monoclinic scandium tantalate (110) on a rhombohedral sodium lutetium sulfide (10-14) substrate / ML-r²SCAN+rVV10 with HSE06 band edges / VBM of the film relative to the substrate -2.5 eV